Sn(110)/TiSe<sub>2</sub>(0001) junction by ML-r2SCAN+rVV10 -> contact potential difference V<sub>CPD</sub> -1.03 eV
Ni<sub>3</sub>C(01-12)/CoGe(001) junction by ML-r2SCAN+rVV10 -> contact potential difference V<sub>CPD</sub> 0.42 eV
Im-3m Li(110) on Fm-3m CoSi2(111) by ML-r2SCAN+rVV10 -> contact potential difference V<sub>CPD</sub> -1.95 eV
SrPd<sub>2</sub>(100)/MoSi<sub>2</sub>(110) junction by ML-r2SCAN+rVV10 -> contact potential difference V<sub>CPD</sub> -0.35 eV